ML estimates for materials that may not exist (not simulated directly):

1. NaBr (Fm-3m, No. 225), (100) facet: ML-r²SCAN specific surface energy 0.2 J/m²